Machine-learning estimates, not calculations

[ML-predicted r2SCAN+rVV10] I41/amd Sn(110) covered by R32 Ni3Se2(10-11): work of separation = 1.2 J/m2
[ML-predicted r2SCAN+rVV10] Ir(111) on LaAlO3(10−14) (rhombohedral perovskite type) (remark: this method failed a lab check: a work of adhesion's change between two substrates): work of separation = 1.4 J/m2
[ML-predicted r2SCAN+rVV10] Fm-3m GeTe(110) covered by Pm-3m Ca3SnO(110): work of separation = 1.1 J/m2
[ML-predicted r2SCAN+rVV10] C2/c LaNbO4(22-1) covered by Fm-3m Li2S(111): work of separation = 0.8 J/m2
[ML-predicted r2SCAN+rVV10] R3m NiS(10-11) covered by P6/mmm VB2(10-11): work of separation = 2.1 J/m2
[ML-predicted r2SCAN+rVV10] P4/mbm V3B2(100) on Pnma Ni2Si(001): work of separation = 5.1 J/m2
[ML-predicted r2SCAN+rVV10] Pn-3m SiC2N4(100) covered by Pm-3m ScAl3(100) (remark: this method failed a lab check: work of separation): work of separation = 1.9 J/m2
[ML-predicted r2SCAN+rVV10] P4/nmm BiOCl(001) covered by Fm-3m Ir(111) (remark: this method failed a lab check: work of separation): work of separation = 0.5 J/m2